Estimates for ideal, clean interfaces

Within ML-estimated r2SCAN+rVV10, iridium(111) deposited on wurtzite-type beryllium oxide (10−10) (remark: this method failed a lab check: a work of adhesion's change between two substrates) is found to have an interfacial work of separation of 0.79 J/m².
Within ML-estimated r2SCAN+rVV10, Pm-3m ErMg(110) on Cmcm ZrSi2(021) is found to have an interfacial work of separation of 2.77 J/m².